Machine-learning estimates for known or invented materials (not simulated directly)

[ML-r2SCAN+U] SmMoO4 (C2/c), at 300 K: κ_lat without phonon-isotope scattering = 4.6 W/m·K
[ML-DFT (r2SCAN)] monoclinic BeScAlTiS6 (P21/c): isotope-pure κ_ph at T = 300 K, averaged over directions (BTE, r2SCAN) = 3.6 W/m·K
[ML-DFT (r2SCAN)] Cs2CO3 (Cm): isotope-pure κ_ph at T = 300 K, averaged over directions (BTE, r2SCAN) = 0.61 W/m·K
[ML-r2SCAN+rVV10] ZnBe2S3 (Cc): isotope-pure κ_ph at T = 300 K, averaged over directions (BTE, r2SCAN) = 23.3 W/m·K
[ML-DFT (r2SCAN)] tetragonal KNaSeO4 (I-4), at 300 K: κ_lat without phonon-isotope scattering = 1.03 W/m·K
[ML-DFT (r2SCAN)] Ba2SrSi6O12As2 (P-3), at 300 K: κ_lat without phonon-isotope scattering = 2.19 W/m·K
[ML-r2SCAN+rVV10] monoclinic NbO2Br2 (C2/m), at 300 K: κ_lat without phonon-isotope scattering = 6.0 W/m·K
[ML-DFT (r2SCAN)] orthorhombic Nb3VO8 (Cmmm): isotope-pure κ_ph at T = 300 K, averaged over directions (BTE, r2SCAN) = 8.9 W/m·K